Neural-network predictions for known or invented materials (not first-principles results).

Calculations on BexMg1−xO (x = 0.9) on a 1L-WS2 substrate with ML-r²SCAN with hybrid band edges (remark: a learned potential made the glass; this method failed a lab check) yield an electron barrier from WS2 into Be0.9Mg0.1O1 of 3.5 eV.